Surrogate-model predictions

estimated HSE06 predicts that the nearest-neighbour configuration of the Cu interstitial and the Lu_Hf substitutional defect in polar orthorhombic HfO2 has a binding energy for E_F pinned at the host's own trapped hole's level of 0.2 eV.
ML-HSE06 gives Cr at an interstitial site and a single Al vacancy on neighbouring sites in zinc-blende AlAs a binding energy for all-neutral constituents of 2.73 eV.
estimated HSE06 predicts that an extra, interstitial chromium atom beside a Be_i interstitial in rutile TiO2 (space group P42/mnm) has a binding energy (positive if they attract) (Be_i(+1) + Cr_i(0) → Be_i–Cr_i(+1)) of 0.27 eV.
ML-predicted HSE06 predicts that Ge on W's site next to a vacancy of W in 2H-WSe2 (space group P63/mmc) has a binding energy of the pair in charge state -1 of 0.68 eV.
estimated HSE06 gives Hf on Y's site next to interstitial vanadium (V, which isn't a vacancy) in cubic Y2O3 (space group Ia-3) a binding energy of the complex (Hf_Y[0] + vanadium_i[-1] -> (Hf_Y–vanadium_i)[-1], isolated defects minus complex) of 0.77 eV.
surrogate HSE06 gives a Mn_Ga substitution paired with manganese replacing a gallium atom in wurtzite GaN (space group P63mc) a binding energy in the neutral charge state of 0.56 eV.
surrogate HSE06 predicts that the Te_As-W_Ga pair in cubic GaAs has a fixed-charge binding energy for Te_As(+1) + W_Ga(+1) → Te_As–W_Ga(+2) of -0.07 eV.
ML-estimated HSE06 gives the nearest-neighbour pair of Sn at a site normally held by Zr and Sb on the Zr sublattice in monoclinic ZrO2 a complex binding energy with E_F at the host's own trapped hole's level of -0.02 eV.
ML-estimated HSE06 predicts that a complex of titanium replacing a lanthanum atom and an O_i interstitial in hexagonal La2O3 (space group P-3m1) has a complex binding energy, Ti_La(+1) + O_i(+1) → Ti_La–O_i(+2) of 0.36 eV.
surrogate HSE06 predicts that Al at a site normally held by Si with substitutional S on the N site as its nearest neighbour in Si2N2O (space group Cmc21) has a binding energy in the neutral charge state of 5.69 eV.
ML-predicted HSE06 predicts that a vacancy on the S sublattice and one Zr atom in place of a host Mo atom side by side in bulk 2H-MoS2 has a binding energy (Fermi level at mid-gap) of 0.19 eV.
ML-HSE06 predicts that the Ba_In-I_O complex in bixbyite In2O3 (space group Ia-3) has a neutral complex dissociation energy of 2.59 eV.